{"formula": "LaSiO3F", "sg": "P-62c, No. 190", "xc": "ML-r2SCAN meta-GGA", "remark": "without LO-TO splitting", "highest phonon wavenumber at q = 0 (without LO–TO splitting) [cm-1]": 1036}